ML-DFT-r2SCAN predicts that orthorhombic SnAl₂Y₆AsSe₆ [Cmmm] has a L* of 60.3.

ML-DFT-r2SCAN gives cubic Sn₁₂Pt₄Ca [Im3̄] a L* of 79.2.

ML-DFT-r2SCAN predicts that tetragonal Cu₂Fe₅In₂Al₃Zr₈ [I4/mmm] has a L* of 77.7.

ML-DFT-r2SCAN predicts that orthorhombic VSi [Pnma] has a L* of 75.7.